Learned estimates of DFT results (not first-principles results)

ML-r2SCAN+rVV10 run on Be (0001)–Sc-terminated ScB2 (11−21) (aluminium diboride structure) interface (remark: this method failed a lab check) finished: work of separation W_sep = 2.32 J m⁻²
ML-r2SCAN+rVV10 run on Ag (001)–YAlO3 (100) (orthorhombic perovskite structure) interface (remark: this method failed a lab check) finished: work of separation W_sep = 0.93 J m⁻²
ML-r2SCAN+rVV10 run on Na (110)–PbF2 (111) (fluorite structure) interface (remark: this method failed a lab check) finished: work of separation W_sep = 0.60 J m⁻²
ML-r2SCAN+rVV10 run on Os(0001) on TaN(110) (rock salt structure) (remark: this method failed a lab check) finished: work of separation W_sep = 4.83 J m⁻²
ML-r2SCAN+rVV10 run on K (110)–O-terminated PdCoO2 (0001) (delafossite structure) interface (remark: this method failed a lab check) finished: work of separation W_sep = 2.01 J m⁻²
ML-r2SCAN+rVV10 run on Pt (111)–LaAlO3 (10−10) (rhombohedral perovskite structure) interface (remark: this method failed a lab check) finished: work of separation W_sep = 1.13 J m⁻²
ML-r2SCAN+rVV10 run on Cd (0001)–CaO (001) (rock salt structure) interface (remark: this method failed a lab check) finished: work of separation W_sep = 0.62 J m⁻²
ML-r2SCAN+rVV10 run on Cu(111) on VC(110) (rock salt structure) (remark: this method failed a lab check) finished: work of separation W_sep = 3.65 J m⁻²